Output of a DFT surrogate for real and hypothetical materials (not first-principles results).

ordered Cs₀.₄K₀.₆H (space group C2/m, no. 12) was studied in ML-r2SCAN+rVV10, where its hole effective mass mh* equals 1.69 m_0. K₅Ti₃ON₅ (space group C2, no. 5) was studied in ML-r2SCAN, where its hole effective mass mh* equals 3.3 m_0. Within ML-r2SCAN+rVV10, La₂BiScSe₆ (space group P2₁/c, no. 14) is found to have a hole effective mass mh* of 0.68 m_0. Ba₂GeSe₄ (space group P2₁/m, no. 11) was studied in ML-r2SCAN+rVV10, where its hole effective mass mh* equals 0.72 m_0. NaBeO₂ (space group I-42d, no. 122) was studied in ML-r2SCAN, where its hole effective mass mh* equals 3.6 m_0. C₁₃H₁₈ClNO₂ (space group P-1, no. 2) was studied in ML-r2SCAN+rVV10, where its hole effective mass mh* equals 10.4 m_0. Ba3TcAg6Ge7H6S16 (space group P-1) was studied in ML-r2SCAN+rVV10, where its hole effective mass mh* equals 3.5 m_0. NiCo₂(As₂O₇)₂ (space group P1, no. 1) was studied in ML-r2SCAN+U, where its hole effective mass mh* equals 10.2 m_0. KScGe₂Se₆ (space group C2/c, no. 15) was studied in ML-r2SCAN, where its hole effective mass mh* equals 1.02 m_0. Within ML-r2SCAN, without spin-orbit coupling, averaged at 300 K, over all directions, Na15YScTa3O19 (space group P212121) is found to have a direction-averaged hole mass of 14.7 m_0. Within ML-r2SCAN+rVV10, KNaCaCl4 (space group Imma) is found to have a hole effective mass mh* of 3.9 m_0. Within ML-r2SCAN+rVV10, (C₆H₁₈N₂)Br₂ (space group P-1, no. 2) is found to have a hole effective mass mh* of 6.4 m_0. Sr39NdCu15HgO64 (space group P1) was studied in ML-r2SCAN+U, where its hole effective mass mh* equals 9.0 m_0. Within ML-r2SCAN+U, Sr₂TiVO₆ (space group P2₁/c, no. 14) is found to have a hole effective mass mh* of 4.2 m_0. Within ML-r2SCAN+rVV10, KAg₂InCl₆ (space group R3, no. 146) is found to have a hole effective mass mh* of 3.06 m_0. VP2O7 (space group R-3) was studied in ML-r2SCAN+U, where its hole effective mass mh* equals 9.0 m_0. SmSbS₃ (space group P2₁/c, no. 14) was studied in ML-r2SCAN, where its hole effective mass mh* equals 1.00 m_0. O₁₄H₁₄IN₃ (space group P-1, no. 2) was studied in ML-r2SCAN+rVV10, where its hole effective mass mh* equals 30.6 m_0. Li3Mg2MoO6 (space group P1) was studied in ML-r2SCAN+U, where its hole effective mass mh* equals 11.2 m_0. Rb₃HSeO (space group P1, no. 1) was studied in ML-r2SCAN+rVV10, where its hole effective mass mh* equals 6.9 m_0. Within ML-r2SCAN+rVV10, BaAl₂Se₄ (space group R3, no. 146) is found to have a hole effective mass mh* of 1.81 m_0. RbLaF4 (space group P4/mmm) was studied in ML-r2SCAN, where its hole effective mass mh* equals 5.3 m_0. KNaGa₂Te₄ (space group C2/c, no. 15) was studied in ML-r2SCAN+rVV10, where its hole effective mass mh* equals 0.73 m_0. KPb₂B₅O₁₀ (space group P2₁/m, no. 11) was studied in ML-r2SCAN, where its hole effective mass mh* equals 3.3 m_0.